Estimates for ideal, clean interfaces

1. hexagonal NbB$_{2}$(0001) on a hexagonal ZnO(10$\bar{1}$0) substrate: ML-r²SCAN+rVV10 (remark: this method failed a lab check: work of separation) ideal work of separation (W$_{sep}$) 3.16 J/m²
2. Pm-3m SrHg(111) on I4/mmm WSi2(001): ML-r²SCAN+rVV10 ideal work of separation (W$_{sep}$) 1.9 J/m²
3. cubic LaCd(110) on an orthorhombic Ag$_{2}$SO$_{4}$(011) substrate: ML-r²SCAN+rVV10 (remark: this method failed a lab check: work of separation) ideal work of separation (W$_{sep}$) 2.64 J/m²
4. tetragonal Mo$_{2}$N(001) on a hexagonal YCu$_{5}$(0001) substrate: ML-r²SCAN+rVV10 ideal work of separation (W$_{sep}$) 3.21 J/m²